LaAsTe(001)/monoclinic Ga2O3(100) interface | ML-r2SCAN+rVV10 | interface dipole: -0.28 eV
AsCuSSb (R3m, #160), arsenic antisite on the sulfur site, at the chemical potential limit most favorable to the defect | ML-r2SCAN with HSE06 band edges (remark: further charges may be stable) | formation energy with Fermi level at valence band top (charge 0): 0.72 eV
AgHoTe2 (P212121, #19) | ML-DFT (r2SCAN) | hole density of states mass: 0.52 m_e
AsB2NiO6 (R-3, #148), calculated at 300 K | ML-r2SCAN+U | frequency below which heat is carried (90%): 230 cm-1
Ta2RuPt6 (C2/m) | ML-DFT (r2SCAN) | reflectance (633 nm): 58.7 %
Co2K4O5 (Fddd, #70) | ML-r2SCAN+U | vibrational free energy (1000 K): -318 meV/atom
ordered CsLiPSe3 (P212121, #19) | ML-hybrid DFT (HSE06) | reflectance below the gap: 0.121
AgPdRhSn (I-4m2, #119) | ML-DFT (r2SCAN) | interband ε2 (5 eV): 6.87
PdRh2Sb (I4/mmm, #139) | ML-DFT (r2SCAN) | interband ε2 (0.75 eV): 39.3
Ca4GaZn3 (P4/mmm, #123) | ML-DFT (r2SCAN) | interband ε2 (1.5 eV): 7.3
C10H4Br4N2O2 (C2/c, #15) | ML-r2SCAN with spin–orbit coupling | valence spin splitting coefficient α: 0.0000 eV Å
LaNaO7Ta2 (P21, #4) | ML-DFT (r2SCAN) | distance to the next conduction band: 0.04 eV